an ML model of a dielectric-dependent hybrid+SOC predicts that the BaSnO3–Ba0.5Ca0.5Sn0.5Ti0.5O3 heterointerface, strained to SrTiO3 (001) (remark: this method failed a lab check) has a hole barrier from the first layer into the second of -0.26 eV.

ML-r²SCAN predicts that the (10-10) surface of Ta5CN4 in P-6m2 has a work function of 4.88 eV.